Estimates from a network trained on simulations (not calculations).

When Ca2GeMgO4 in P3m1, No. 156 is calculated with ML-r²SCAN, the G is 46.0 GPa.